* a-ZrO2 with a crystalline Ta3Zn overlayer, interfacial oxygen 2 nm⁻²: ML-DFT-r2SCAN (remark: a learned potential made the glass; this method failed a lab check) effective work function 3.74 eV
* In3Ca on amorphous ZrO2 with 7 O/nm² between them: ML-DFT-r2SCAN (remark: a learned potential made the glass; this method failed a lab check) effective work function 4.28 eV
* a-HfO2 with a TaMo overlayer: ML-DFT-r2SCAN (remark: a learned potential made the glass; this method failed a lab check) effective work function 3.80 eV
* a-ZrO2 with a crystalline V3ScN4 overlayer: ML-DFT-r2SCAN (remark: a learned potential made the glass; this method failed a lab check) effective work function 3.76 eV
* a-Al2O3 with a crystalline Ta3HfN4 overlayer: ML-DFT-r2SCAN (remark: a learned potential made the glass; this method failed a lab check) effective work function 4.72 eV
* a-ZrO2 with a Ga3Zn overlayer: ML-DFT-r2SCAN (remark: a learned potential made the glass; this method failed a lab check) effective work function 3.93 eV
* BeZr on amorphous ZrO2: ML-DFT-r2SCAN (remark: a learned potential made the glass; this method failed a lab check) effective work function 3.70 eV
* a-Al2O3 with a Cr3Nb overlayer: ML-DFT-r2SCAN (remark: a learned potential made the glass; this method failed a lab check) effective work function 3.97 eV
* a-ZrO2 with a largely disordered RhSi overlayer: ML-DFT-r2SCAN (remark: a learned potential made the glass; this method failed a lab check) effective work function 4.08 eV
* a-Al2O3 with a Ta3Ag overlayer: ML-DFT-r2SCAN (remark: a learned potential made the glass; this method failed a lab check) effective work function 3.88 eV
* crystalline W3V on amorphous HfO2 with 7 O/nm² between them: ML-DFT-r2SCAN (remark: a learned potential made the glass; this method failed a lab check) effective work function 4.30 eV
* a-SiO2 with a Ru3Ca overlayer: ML-DFT-r2SCAN (remark: a learned potential made the glass; this method failed a lab check) effective work function 3.11 eV